Properties predicted by machine learning for known or invented materials

ML-r2SCAN meta-GGA gives Al₄Au₂Ba₃(112) (C2/m, #12) a surface energy of 0.61 J m-2. ML-r2SCAN+rVV10 gives Al₂SrLi (P4̄m2, #115) an E_f of -0.19 eV per atom. an ML model of the study of adsorption in HSE06+D4 (starting from r2SCAN+rVV10's structures) predicts that the (120) surface of BiPtTe (Pca21) has an O* adsorption energy ΔE_ads (hybrid DFT, HSE06+D4) of 1.83 eV. ML-r2SCAN meta-GGA predicts that Ta₆Sr₃Si₄O₂₆ (P6̄2m, #189) (at 300 K) has a κL (isotopically pure) of 1.68 W/(m·K). ML-r2SCAN meta-GGA gives TiY₄O₅(130) (I4, #79) a surface energy of 1.06 J m-2. ML-r2SCAN meta-GGA gives KTlCdF6 (P-31c) an E_f of -2.40 eV per atom. ML-r2SCAN meta-GGA gives LaLiTe₂ (I4₁/amd, #141) (remark: without LO-TO splitting) a highest phonon wavenumber at q = 0 (without LO–TO splitting) of 195 cm⁻¹. ML-r2SCAN+rVV10 gives Mn and Nb on each other's sites in Mn2NbS6 (C2/m) (charge: 0) a swap energy ΔE_swap for two nearby atoms of -0.09 eV. ML-r2SCAN+rVV10 gives AlZnCsF₆ (Imma, #74) (at 300 K) a κL (isotopically pure) of 1.77 W/(m·K). ML-r2SCAN+D3 gives amorphous GaGeAsS (atomic ratio Ga:Ge:As:S = 7:25:37:31) (remark: a learned potential made the glass) a formation energy per atom (ΔEf) of -0.12 eV per atom. ML-r2SCAN meta-GGA gives TaCoZn₃N₄(011̄) (P1, #1) an O adsorption energy (r2SCAN) of 0.24 eV. ML-r2SCAN meta-GGA gives TiSc₃Y₈S₆O₂ (P2₁/m, #11) (remark: without LO-TO splitting) a highest phonon wavenumber at q = 0 (without LO–TO splitting) of 419 cm⁻¹. ML-r2SCAN+U predicts that WMoGd₆O₁₄ (P1̄, #2) (at 300 K) has a κL (isotopically pure) of 3.9 W/(m·K). ML-r2SCAN meta-GGA predicts that Hg in Cu at 900 K has a Gibbs energy of GB segregation of -0.51 eV. ML-r2SCAN+rVV10 with HSE06 band edges predicts that Nd replacing Zn in ZnTbCsSe₃ (Cmcm, #63) (remark: further charges may be stable; 4f levels left out) has a donor level (0/+1) above Ev of 2.48 eV. ML-r2SCAN with hybrid band edges gives amorphous B0.6Si0.4O1.24N0.31 on Ga2AsSb (remark: a learned potential made the glass; this method failed a lab check) an electron tunneling barrier of 4.18 eV. ML-r2SCAN+rVV10 with HSE06 band edges gives Na₂S₅(001) (Pnma) with a W(100) (Pm3̄n) overlayer (remark: this method failed a lab check) a ΦBn of 1.62 eV. ML-HSE06 with spin–orbit coupling predicts that an InGaAs (In fraction 0.5)/AlAsSb (Sb fraction 0.125) heterostructure on a (001) AlAs₀.₇₅Sb₀.₂₅ substrate (remark: this method failed a lab check) has a band offset CBM(second layer) − CBM(first layer) of 0.59 eV. ML-r2SCAN meta-GGA gives Ge and Ti on each other's sites in TiGe9O20 (C2/m) (charge: 0) a swap energy ΔE_swap for two nearby atoms of -0.15 eV. ML-r2SCAN meta-GGA predicts that Sn₁₆Rh₄₇Co (P4mm, #99) has an E_f of -0.26 eV per atom. ML-r2SCAN+rVV10 predicts that CuZn(110) on TaSi2(10−11) (C40 structure) (remark: this method failed a lab check) has a work of separation of 2.82 J m-2. ML-r2SCAN+rVV10 predicts that Mg₂Ca₇As₂Te₆ (P3̄m1, #164) has a bulk modulus B0 of 45.3 GPa. ML-HSE06 hybrid DFT predicts that the O vacancy in strontium tellurite (P2₁/m, #11) (remark: further charges may be stable) has an acceptor level (-1/0) above Ev of 3.57 eV. ML-r2SCAN meta-GGA gives Ra4Te4Pd3PtO24 (P312) an estimated electronic band gap of 1.90 eV.